# Estimates from a network trained on simulations for known or invented materials (not first-principles results)

Within ML-r2SCAN with HSE06 band edges, the PdTe2/AlP(110) contact (remark: this method failed a lab check) is found to have an n-type barrier height of 0.89 eV.

the Mo5Si3/ZnO(0001) contact was studied in ML-r2SCAN with HSE06 band edges (remark: this method failed a lab check), where its n-type barrier height equals -0.46 eV.

the TiS/β-Ga2O3(001) contact was studied in ML-r2SCAN with HSE06 band edges (remark: this method failed a lab check), where its n-type barrier height equals -0.11 eV.

the Ti3Sb/SiGe(110) contact was studied in ML-r2SCAN with HSE06 band edges (remark: this method failed a lab check), where its n-type barrier height equals 0.54 eV.

the YNi/AlGaN2(10-10) contact was studied in ML-r2SCAN with HSE06 band edges (remark: this method failed a lab check), where its n-type barrier height equals 1.81 eV.

the Zr/H-terminated diamond(100) contact was studied in ML-r2SCAN with HSE06 band edges (remark: this method failed a lab check), where its n-type barrier height equals 4.23 eV.

Within ML-r2SCAN with HSE06 band edges, LaIr2 on In2AsP(001) (remark: this method failed a lab check) is found to have an n-type barrier height of -0.26 eV.

Within ML-r2SCAN with HSE06 band edges, the Nb3Os/Ga2AsP(110) contact (remark: this method failed a lab check) is found to have an n-type barrier height of 0.93 eV.

Within ML-r2SCAN with HSE06 band edges, Rh3Se8 on Si(110), with segregated Hf (remark: this method failed a lab check) is found to have an n-type barrier height of 0.28 eV.

Within ML-r2SCAN with HSE06 band edges, ScGa2 on α-Ga2O3(11-20) (remark: this method failed a lab check) is found to have an n-type barrier height of 0.40 eV.

PtSn2 on InGaP2(001) was studied in ML-r2SCAN with HSE06 band edges (remark: this method failed a lab check), where its n-type barrier height equals 0.98 eV.

the ScZn/GaAs(100) contact was studied in ML-r2SCAN with HSE06 band edges (remark: this method failed a lab check), where its n-type barrier height equals 0.33 eV.

the NbIr/AlGaSb2(110) contact was studied in ML-r2SCAN with HSE06 band edges (remark: this method failed a lab check), where its n-type barrier height equals 0.42 eV.

VSi2 on InAs(001) was studied in ML-r2SCAN with HSE06 band edges (remark: this method failed a lab check), where its n-type barrier height equals -0.40 eV.

Within ML-r2SCAN with HSE06 band edges, the IrGe/diamond(111) contact (remark: this method failed a lab check) is found to have an n-type barrier height of 4.55 eV.

the HfSn/SiGe(100) contact was studied in ML-r2SCAN with HSE06 band edges (remark: this method failed a lab check), where its n-type barrier height equals 0.53 eV.

Within ML-r2SCAN with HSE06 band edges, the Be5Au/β-Ga2O3(001) contact (remark: this method failed a lab check) is found to have an n-type barrier height of -0.25 eV.

Within ML-r2SCAN with HSE06 band edges, the ErPt3/GaN(0001) contact (remark: this method failed a lab check; 4f levels left out) is found to have an n-type barrier height of 1.32 eV.

the CoSi2/ZnO(10-10) contact was studied in ML-r2SCAN with HSE06 band edges (remark: this method failed a lab check), where its n-type barrier height equals -0.15 eV.

the YRh/O-terminated diamond(100) contact was studied in ML-r2SCAN with HSE06 band edges (remark: this method failed a lab check), where its n-type barrier height equals 4.33 eV.

Yb3Si5 on diamond(111) was studied in ML-r2SCAN with HSE06 band edges (remark: this method failed a lab check), where its n-type barrier height equals 4.25 eV.

Within ML-r2SCAN with HSE06 band edges, the ScNiGa2/Si(110) contact (remark: this method failed a lab check) is found to have an n-type barrier height of 0.34 eV.

Within ML-r2SCAN with HSE06 band edges, CaSi on β-Ga2O3(100) (remark: this method failed a lab check) is found to have an n-type barrier height of -0.06 eV.

the RhBi/ZnO(10-10) contact was studied in ML-r2SCAN with HSE06 band edges (remark: this method failed a lab check), where its n-type barrier height equals 0.14 eV.

the LaCu2/β-Ga2O3(100) contact was studied in ML-r2SCAN with HSE06 band edges (remark: this method failed a lab check), where its n-type barrier height equals 0.07 eV.

Within ML-r2SCAN with HSE06 band edges, the TiH2/GaN(000-1) contact (remark: this method failed a lab check) is found to have an n-type barrier height of 0.48 eV.

the Pt3Si/AlGaN2(0001) contact was studied in ML-r2SCAN with HSE06 band edges (remark: this method failed a lab check), where its n-type barrier height equals 2.24 eV.

Within ML-r2SCAN with HSE06 band edges, the ScAs/c-BN(110) contact (remark: this method failed a lab check) is found to have an n-type barrier height of 2.82 eV.

Within ML-r2SCAN with HSE06 band edges, the Y3Si5/InP(100) contact (remark: this method failed a lab check) is found to have an n-type barrier height of 0.11 eV.

Within ML-r2SCAN with HSE06 band edges, the NbZn3/CdTe(110) contact (remark: this method failed a lab check) is found to have an n-type barrier height of 0.20 eV.

the ZrZn/AlSb(110) contact was studied in ML-r2SCAN with HSE06 band edges (remark: this method failed a lab check), where its n-type barrier height equals 0.81 eV.

Within ML-r2SCAN with HSE06 band edges, the Mg2Y/In2AsP(001) contact (remark: this method failed a lab check) is found to have an n-type barrier height of -0.33 eV.